Surrogate-model predictions

## Ta(110) [Im-3m] with a TaN(11-20) [P-6m2] overlayer
ML-predicted r²SCAN+rVV10 results
work of separation: 4.43 J/m^2

## CdSe(110) [F-43m] with a MgRh2O4(110) [Fd-3m] overlayer
ML-predicted r²SCAN+rVV10 results
work of separation: 1.74 J/m^2